| formula | symmetry | system | functional | formation energy [eV] |
|---|---|---|---|---|
| Zn2SnSi2O7 | Cmcm, #63 | neutral V_Sn defect, Sn-rich | ML-r2SCAN meta-GGA | 4.4 |
| Ti7MnCaSr7O24 | R3m, #160 | neutral V_O defect, O-rich | ML-r2SCAN+U | 2.8 |
| Sr4Nb14Te23 | Cmmm | neutral Sr vacancy, Sr-rich | ML-r2SCAN meta-GGA | 3.2 |
| AlLa2SrN | P4/mmm, #123 | neutral V_La defect, La-rich | ML-r2SCAN meta-GGA | 2.5 |
| Na3VO4 | Pmn21 | neutral O vacancy, O-rich | ML-r2SCAN+U | 5.4 |
| Y2In3Si2 | C2/m | neutral Y vacancy, Y-rich | ML-r2SCAN meta-GGA | 3.1 |
| PdBaSb | P-6m2, #187 | neutral V_Ba defect, Ba-rich | ML-r2SCAN meta-GGA | 4.5 |
| Ir18Zn3Nb2Ti16Sc15 | P63mc, #186 | neutral V_Ir defect, Ir-rich | ML-r2SCAN meta-GGA | 2.5 |
| Fe6IrGe6 | P6/mmm, #191 | neutral V_Ir defect, Ir-rich | ML-r2SCAN meta-GGA | 0.7 |
| Pt3Ga3CSe4 | C2221, #20 | neutral V_Se defect, Se-rich | ML-r2SCAN+D4 | 2.3 |
| Rh2Zn5 | C2/c, #15 | neutral V_Zn defect, Zn-rich | ML-r2SCAN meta-GGA | 1.1 |
| Ga2Se3 | Cc, #9 | neutral V_Se defect, Se-rich | ML-r2SCAN meta-GGA | 1.7 |
| Ca12Si8Ni3Pd9 | Pnma, #62 | neutral V_Si defect, Si-rich | ML-r2SCAN meta-GGA | 2.4 |
| Bi2La6PS3 | C2/m, #12 | neutral V_P defect, P-rich | ML-r2SCAN+rVV10 | 4.5 |
| CaGeBi9Mo6S23 | P-1 | neutral S vacancy, S-rich | ML-r2SCAN+rVV10 | 2.0 |
| ZnPb2Ba2O7 | P-421m, #113 | neutral V_O defect, O-rich | ML-HSE06 hybrid DFT | 1.2 |
| IrCoSc2 | Fm-3m, #225 | neutral V_Co defect, Co-rich | ML-r2SCAN meta-GGA | 0.7 |
| NbLiO3 | R-3, #148 | neutral V_Nb defect, Nb-rich | ML-r2SCAN meta-GGA | 13.2 |
| Mo3BaS10 | P21/c, #14 | neutral V_Ba defect, Ba-rich | ML-r2SCAN meta-GGA | 6.6 |
| RbErSeO3Cl2 | P21/c, #14 | neutral V_O defect, O-rich | ML-r2SCAN meta-GGA | 3.1 |
| HfMgSc2 | P4/mmm, #123 | neutral V_Sc defect, Sc-rich | ML-r2SCAN meta-GGA | 2.0 |
| SnCa2SrSe4 | P2/m, #10 | neutral V_Se defect, Se-rich | ML-r2SCAN+rVV10 | 4.2 |
| SrScAlO4 | P4/nbm | neutral O vacancy, O-rich | ML-r2SCAN+rVV10 | 6.5 |
| Sc7Cr7Mo2O24 | R3 | neutral O vacancy, O-rich | ML-r2SCAN meta-GGA | 5.6 |